Approximate values from a learned model for known or invented materials

With ML-r2SCAN with HSE06 band edges, we obtain for RuZn3 on O-terminated diamond(001) (remark: this method failed a lab check) an n-type Schottky barrier of 3.46 eV.
Calculations on a Hf₂Au contact on diamond(111) with ML-r2SCAN with HSE06 band edges (remark: this method failed a lab check) yield an n-type Schottky barrier of 4.13 eV.
With ML-r2SCAN with HSE06 band edges, we obtain for a V₃Sb contact on 6H-SiC(0001̄) (remark: this method failed a lab check) an n-type Schottky barrier of 1.19 eV.
With ML-r2SCAN with HSE06 band edges, we obtain for a LuSi contact on AlGaSb₂(110) (remark: this method failed a lab check) an n-type Schottky barrier of 0.34 eV.